amorphous (Ta₂O₅)₀.₄₁₈(SrO)₀.₃₂₆(SiO₂)₀.₂₅₅ by ML-HSE06 hybrid DFT (remark: a learned potential made the glass) => predicted electronic band gap taking tail states into account 4.87 eV
amorphous Ge₄₈Se₂₇S₂₅ by ML-HSE06 hybrid DFT (remark: a learned potential made the glass) => predicted bandgap without tail states 2.01 eV
amorphous As19Ge20S61 by ML-r2SCAN+D3 (remark: a learned potential made the glass) => predicted bandgap without tail states 2.25 eV
amorphous Si96Ta4 oxynitride with 6% N by ML-HSE06 hybrid DFT (remark: a learned potential made the glass) => predicted electronic band gap taking tail states into account 4.88 eV
amorphous Sb₂₈Te₇₂ by ML-r2SCAN+D3 (remark: a learned potential made the glass) => predicted bandgap without tail states 0.85 eV
amorphous Si₀.₄₃Mg₀.₃La₀.₂₇O₁.₁₅₈N₀.₂₇₂ by ML-r2SCAN meta-GGA (remark: a learned potential made the glass) => predicted electronic band gap taking tail states into account 3.32 eV
amorphous (SiO₂)₀.₈₁(La₂O₃)₀.₁₃₇(Al₂O₃)₀.₀₅₄ by ML-HSE06 hybrid DFT (remark: a learned potential made the glass) => predicted electronic band gap taking tail states into account 5.78 eV
amorphous (Al₂O₃)₀.₃₄₂(GeO₂)₀.₆₅₈ by ML-HSE06 hybrid DFT (remark: a learned potential made the glass) => predicted electronic band gap taking tail states into account 4.79 eV
amorphous (Al₂O₃)₀.₄₃(SiO₂)₀.₅₁₉(Ta₂O₅)₀.₀₅₂ by ML-HSE06 hybrid DFT (remark: a learned potential made the glass) => predicted electronic band gap taking tail states into account 5.38 eV
amorphous Ge₂₈Si₈Te₃₁Se₃₃ by ML-r2SCAN+D3 (remark: a learned potential made the glass) => predicted bandgap without tail states 1.24 eV
amorphous Ge₂₂As₁₆Sb₂₁Se₄₁ by ML-HSE06 hybrid DFT (remark: a learned potential made the glass) => predicted bandgap without tail states 1.63 eV
amorphous Ge₂₇Sb₂₅Te₂₅Se₂₃ by ML-HSE06 hybrid DFT (remark: a learned potential made the glass) => predicted bandgap without tail states 1.37 eV
amorphous (MgO)₀.₆₈₁(SiO₂)₀.₂₅₅(Al₂O₃)₀.₀₆₄ by ML-HSE06 hybrid DFT (remark: a learned potential made the glass) => predicted electronic band gap taking tail states into account 4.98 eV
amorphous Se17Ga16S67 by ML-HSE06 hybrid DFT (remark: a learned potential made the glass) => predicted bandgap without tail states 2.20 eV
amorphous Ge30Se49S21 by ML-r2SCAN+D3 (remark: a learned potential made the glass) => predicted bandgap without tail states 1.88 eV
amorphous Ge₀.₅₅Ti₀.₂₉Ta₀.₁₆O₁.₁₀₆N₀.₆₄₉ by ML-r2SCAN meta-GGA (remark: a learned potential made the glass) => predicted electronic band gap taking tail states into account 2.23 eV
amorphous (Al₂O₃)₀.₇₅(SiO₂)₀.₁₂₅(MgO)₀.₀₈₉(Sc₂O₃)₀.₀₃₆ by ML-HSE06 hybrid DFT (remark: a learned potential made the glass) => predicted electronic band gap taking tail states into account 5.28 eV
amorphous Ge₁₇Si₅Sb₁₂Te₃₂Se₃₄ by ML-r2SCAN+D3 (remark: a learned potential made the glass) => predicted bandgap without tail states 1.30 eV
amorphous Si25Sn17Te41Se17 by ML-r2SCAN+D3 (remark: a learned potential made the glass) => predicted bandgap without tail states 1.45 eV
amorphous Y53Ge47 oxide by ML-r2SCAN meta-GGA (remark: a learned potential made the glass) => predicted electronic band gap taking tail states into account 3.94 eV
amorphous As50Mg50 oxide by ML-HSE06 hybrid DFT (remark: a learned potential made the glass) => predicted electronic band gap taking tail states into account 4.60 eV
amorphous Ge₁₈Sb₇Se₇₅ by ML-r2SCAN+D3 (remark: a learned potential made the glass) => predicted bandgap without tail states 1.65 eV
amorphous Ta₀.₅₅Si₀.₄₅O₁.₅₇₁N₀.₄₆₉ by ML-HSE06 hybrid DFT (remark: a learned potential made the glass) => predicted electronic band gap taking tail states into account 3.46 eV
amorphous Ga₅Si₈Te₈₇ by ML-r2SCAN+D3 (remark: a learned potential made the glass) => predicted bandgap without tail states 0.93 eV